interface between W and 4H-SiC (000$\bar{1}$)
functional: ML-r2SCAN with HSE06 band edges
remark: this method failed a lab check
barrier height Φ$_{Bn}$: 1.31 eV

interface between PdSb$_2$ and H-terminated diamond (111)
functional: ML-r2SCAN with HSE06 band edges
remark: this method failed a lab check
barrier height Φ$_{Bn}$: 4.85 eV

interface between VCoSi and Si (100), with segregated Sn
functional: ML-r2SCAN with HSE06 band edges
remark: this method failed a lab check
barrier height Φ$_{Bn}$: 0.56 eV

interface between ScSi and β-Ga$_2$O$_3$ (001)
functional: ML-r2SCAN with HSE06 band edges
remark: this method failed a lab check
barrier height Φ$_{Bn}$: -0.10 eV

interface between NbGa$_3$ and Si (100)
functional: ML-r2SCAN with HSE06 band edges
remark: this method failed a lab check
barrier height Φ$_{Bn}$: 0.41 eV

interface between Sc$_5$Sn$_3$ and Ga$_2$AsP (110)
functional: ML-r2SCAN with HSE06 band edges
remark: this method failed a lab check
barrier height Φ$_{Bn}$: 0.90 eV

interface between ScGe and diamond (100)
functional: ML-r2SCAN with HSE06 band edges
remark: this method failed a lab check
barrier height Φ$_{Bn}$: 4.04 eV

interface between VNi$_3$ and Si (100), with segregated F
functional: ML-r2SCAN with HSE06 band edges
remark: this method failed a lab check
barrier height Φ$_{Bn}$: 0.59 eV

interface between Ta$_5$Si$_3$ and β-Ga$_2$O$_3$ (001)
functional: ML-r2SCAN with HSE06 band edges
remark: this method failed a lab check
barrier height Φ$_{Bn}$: 0.28 eV

interface between LaGa$_2$ and AlGaN$_2$ (10$\bar{1}$0)
functional: ML-r2SCAN with HSE06 band edges
remark: this method failed a lab check
barrier height Φ$_{Bn}$: 1.80 eV

V3Rh on 6H-SiC(0001)
functional: ML-r2SCAN with HSE06 band edges
remark: this method failed a lab check
barrier height Φ$_{Bn}$: 0.85 eV

interface between OsO$_2$ and β-Ga$_2$O$_3$ ($\bar{2}$01)
functional: ML-r2SCAN with HSE06 band edges
remark: this method failed a lab check
barrier height Φ$_{Bn}$: 1.43 eV

interface between PdSn$_4$ and GaN (10$\bar{1}$0)
functional: ML-r2SCAN with HSE06 band edges
remark: this method failed a lab check
barrier height Φ$_{Bn}$: 1.06 eV

interface between ScB$_2$ and Si (111), with segregated Se
functional: ML-r2SCAN with HSE06 band edges
remark: this method failed a lab check
barrier height Φ$_{Bn}$: 0.35 eV

interface between NbSn$_2$ and Ge (111)
functional: ML-r2SCAN with HSE06 band edges
remark: this method failed a lab check
barrier height Φ$_{Bn}$: 0.64 eV

interface between NiSi and F-terminated diamond (110)
functional: ML-r2SCAN with HSE06 band edges
remark: this method failed a lab check
barrier height Φ$_{Bn}$: 1.02 eV

interface between VB$_2$ and ZnSe (110)
functional: ML-r2SCAN with HSE06 band edges
remark: this method failed a lab check
barrier height Φ$_{Bn}$: 0.81 eV

interface between NbB and β-Ga$_2$O$_3$ ($\bar{2}$01)
functional: ML-r2SCAN with HSE06 band edges
remark: this method failed a lab check
barrier height Φ$_{Bn}$: -0.07 eV

interface between RhBi$_2$ and β-Ga$_2$O$_3$ (100)
functional: ML-r2SCAN with HSE06 band edges
remark: this method failed a lab check
barrier height Φ$_{Bn}$: 0.49 eV

CoPt on Si(001)
functional: ML-r2SCAN with HSE06 band edges
remark: this method failed a lab check
barrier height Φ$_{Bn}$: 0.63 eV

interface between YCo$_5$ and AlGaN$_2$ (0001)
functional: ML-r2SCAN with HSE06 band edges
remark: this method failed a lab check
barrier height Φ$_{Bn}$: 1.68 eV

interface between Ti$_5$Si$_3$ and O-terminated diamond (110)
functional: ML-r2SCAN with HSE06 band edges
remark: this method failed a lab check
barrier height Φ$_{Bn}$: 3.17 eV

interface between NbNi$_3$ and In$_2$AsP (001)
functional: ML-r2SCAN with HSE06 band edges
remark: this method failed a lab check
barrier height Φ$_{Bn}$: 0.02 eV

interface between AuIn$_2$ and c-BN (001)
functional: ML-r2SCAN with HSE06 band edges
remark: this method failed a lab check
barrier height Φ$_{Bn}$: 3.13 eV

interface between Ti$_2$In$_5$ and Si (111), with segregated In
functional: ML-r2SCAN with HSE06 band edges
remark: this method failed a lab check
barrier height Φ$_{Bn}$: 0.51 eV

interface between Sc$_2$Sb and H-terminated diamond (100)
functional: ML-r2SCAN with HSE06 band edges
remark: this method failed a lab check
barrier height Φ$_{Bn}$: 4.71 eV

interface between Ni$_2$Ga$_3$ and 6H-SiC (0001)
functional: ML-r2SCAN with HSE06 band edges
remark: this method failed a lab check
barrier height Φ$_{Bn}$: 1.06 eV

interface between TiB and SiGe (100)
functional: ML-r2SCAN with HSE06 band edges
remark: this method failed a lab check
barrier height Φ$_{Bn}$: 0.56 eV

interface between Nb$_2$AlC and AlSb (001)
functional: ML-r2SCAN with HSE06 band edges
remark: this method failed a lab check
barrier height Φ$_{Bn}$: 0.84 eV

interface between MgAg and InGaAs$_2$ (001)
functional: ML-r2SCAN with HSE06 band edges
remark: this method failed a lab check
barrier height Φ$_{Bn}$: -0.20 eV

interface between ScAg$_4$ and InGaP$_2$ (110)
functional: ML-r2SCAN with HSE06 band edges
remark: this method failed a lab check
barrier height Φ$_{Bn}$: 0.70 eV

interface between TaMoN and AlN (0001)
functional: ML-r2SCAN with HSE06 band edges
remark: this method failed a lab check
barrier height Φ$_{Bn}$: 2.77 eV